# Estimates from a network trained on simulations for known or invented materials

ML-r2SCAN+rVV10 gives melt-quenched amorphous niobium hafnium lanthanum strontium oxide (Hf/(Nb+Hf+La+Sr) = 0.33, La/(Nb+Hf+La+Sr) = 0.18, Sr/(Nb+Hf+La+Sr) = 0.11) (remark: a learned potential made the glass) a formation energy of -3.38 eV/atom. ML-r2SCAN meta-GGA gives Au2 Cr1 Ni1 in P4/mmm a plasma frequency of 4.53 eV. ML-r2SCAN meta-GGA predicts that Al2 Fe1 S3 Se1 in P1 has a hole mass of 11.6 m_e. ML-DFT (PBEsol) gives Sc2Zr3P4 in P-3m1 a shear modulus of 72 GPa. ML-r2SCAN meta-GGA predicts that the (10-13) Al2 Ca4 Ge1 Ni7 Si3 surface in P-3m1 has a surface energy of 1.28 J/m². ML-r2SCAN+rVV10 with HSE06 band edges gives vanadium incorporated on the Sn sublattice in Ag2 Se2 Sn1 Te1 in Cmc2_1 (remark: further charges may be stable) a transition level above valence band (0/-1) of 0.57 eV. ML-r2SCAN with HSE06 band edges gives ScIr on top of Si (110), with segregated Ba (remark: this method failed a lab check) an electron barrier of 0.39 eV. ML-r2SCAN meta-GGA predicts that Ir1 Ni3 Ti4 in Pma2 has an energy of formation of -0.52 eV per atom. ML-HSE06 hybrid DFT predicts that Au2HfO5 in Fdd2 has a predicted band gap of 2.75 eV. ML-r2SCAN meta-GGA gives amorphous Al39Ta37Zr24 oxide (remark: a learned potential made the glass) a static dielectric constant of 15.5. ML-r2SCAN meta-GGA predicts that La1 N6 Sc8 in C2/m has an energy of formation of -1.69 eV per atom. ML-r2SCAN with HSE06 band edges predicts that V_O in Cd4 Cu2 O14 Sr9 in C2/m (remark: further charges may be stable) has a transition level above valence band (0/-1) of 2.99 eV. ML-r2SCANh predicts that Ba1 O12 Te4 Y2 in P-1 has a static permittivity of 14.9. ML-r2SCAN with hybrid band edges gives the amorphous BaZrO3/4H-SiC insulator-semiconductor interface (remark: a learned potential made the glass; this method failed a lab check) an electron barrier of 0.24 eV. ML-r2SCAN meta-GGA gives Fe1 Nb2 Pt1 in P4/mmm a plasma frequency of 5.39 eV. ML-r2SCAN meta-GGA gives La3 O1 Pd2 in Cmmm a plasma frequency of 3.72 eV.